| Crystal | Method | Interfacial energy [J/m²] |
|---|---|---|
| AlP(001)–FeSn interface | ML-DFT-r2SCAN | 1.5 |
| Si(110)–LaB6 interface, with Te segregation | ML-DFT-r2SCAN | 1.4 |
| Si(100)–Sc5Si3 interface, with Y segregation | ML-DFT-r2SCAN | 0.5 |
| AlGaAs2(110)–Pd5B2 interface | ML-DFT-r2SCAN | 0.5 |
| AlSb(110)–Ta2Co interface | ML-DFT-r2SCAN | 0.9 |
| CdSe(000-1)–Er3Si5 interface | ML-DFT-r2SCAN | -1.0 |
| Si(100)–PdGa5 interface, with Al segregation | ML-DFT-r2SCAN | 0.6 |
| 6H-SiC(000-1)–Zr2Pd interface | ML-DFT-r2SCAN | 1.0 |